Rough figures, taken from calculations and perturbed at random.

For He interstitial migration in zirconium(IV) silicate (ZrSiO4) (I41/amd, zircon-type, charge state 0), the migration barrier (along [0 0 1]) at the approximate DFT (r2SCAN) level of theory is about 0.01 eV.
The approximate DFT (r2SCAN) functional places the energy relative to the main interface site (in place of Si, in the interior of Si0.5Ge0.5) for Sb_Ge or Sb_Si at the Si0.5Ge0.5/Ge(001) heterointerface (2D concentration of 1.55×10¹⁴ atoms per cm²) (remark: the alloy is an ordered stand-in) at about 0.0 eV.
For the binding energy (positive if they attract) (between neutral defects) for a defect pair of Cd replacing Ga and Si replacing Ga in gallium monophosphide (GaP), the approximate hybrid DFT (HSE06) value is about 2.7 eV.
For B for Si in plane 1 (site 2, with 4 Zr and 3 Si as neighbours) at a contact of amorphous Zr0.50Si0.50 on Si, sample 4, approximate r2SCAN (Ansatz, unrelaxed) gives the shift of the electron barrier as 0.12 eV.
With the approximate hybrid DFT (HSE06) functional, the metastable transition level above valence band (+2/+1) for In on Sn's site next to N on O's site in rutile SnO2 (P42/mnm) works out to 1.3 eV.
The approximate PBE0 result for the transition level above valence band (-1/-2) of N on B's site next to interstitial H in h-BN (P63/mmc) (remark: the host may rearrange around N_B–H_i(-1)) is 4.97 eV.
We report the approximate DFT (r2SCAN) migration barrier (within the (0 0 1) plane) for Ta interstitial migration in tungsten(IV) sulfide (WS2) (P63/mmc, bulk 2H, charge state 0, unpaired electrons: 5) (remark: If the spin changes on the way, to 1 unpaired electrons, the barrier in r2SCAN could be as low as 1.19 eV; If the spin changes on the way, to 1 unpaired electrons, the barrier in HSE06 could be as low as 1.63 eV; If the spin changes on the way, to 3 unpaired electrons, the barrier in r2SCAN could be as low as 1.25 eV; If the spin changes on the way, to 3 unpaired electrons, the barrier in HSE06 could be as low as 1.65 eV) as 1.75 eV.
The short answer is that the approximate hybrid DFT (HSE06) binding energy (positive if they attract) (between neutral defects) for a defect pair of C replacing Si and an interstitial H atom in alpha-quartz silicon(IV) oxide (P3221) is about 1.84 eV.
In this work, the electron barrier for a film of monoclinic MoO2 (100) on antiferroelectric PbZrO3 (011) (remark: this method failed a lab check: a barrier's change between two metals on one substrate) at the approximate r2SCAN+rVV10 with HSE06 band edges level is 1.48 eV.
The entry for a defect pair of C replacing N and O replacing N in boron nitride (BN) (F-43m) records the approximate hybrid DFT (HSE06) binding energy (positive if they attract) (between neutral defects) as 5.22 eV.
Applied to V(Hf)-mediated La(Hf) diffusion in hafnium dioxide (HfO2) (Pca21, polar orthorhombic, charge state -5) (remark: The r2SCAN search in 96 sites also met a path whose top is at only about 2.7 eV), approximate hybrid DFT (HSE06) gives the top of the highest hop in which the guest moves as 2.8 eV.
The approximate hybrid DFT (HSE06) result for the binding energy (positive if they attract) (between neutral defects) of a defect pair of N at a substitutional site and Si at a substitutional site in germanium (Ge) is about 0.48 eV.
The approximate hybrid DFT (HSE06) number for the binding energy (positive if they attract) (between neutral defects) of a defect pair of an O vacancy and an O vacancy in tetragonal strontium titanium oxide (I4/mcm) (remark: sensitive to the host's soft mode; the perfect host can distort, which the reference lacks; v_O–v_O(+4) may not be converged) is about -0.1 eV.
The value we adopt for the approximate r2SCAN (VASP, relaxed) segregation energy from the bulk of substitutional As on Si site 1 (1 Ti, 1 Ge and 3 Si neighbors) in the amorphous Ti0.50(Si,Ge)0.50 contact layer on Si0.5Ge0.5 (sample 12) is about -0.7 eV.
With exchange and correlation described by approximate DFT (r2SCAN), the partition energy (inside Si0.5Ge0.5 less inside Si) for a substitutional P impurity (Ge or Si site) at the Si0.5Ge0.5-on-Si(111) interface (2D concentration of 1.95×10¹⁴ atoms per cm²) (remark: the alloy is an ordered stand-in) is 0.16 eV.
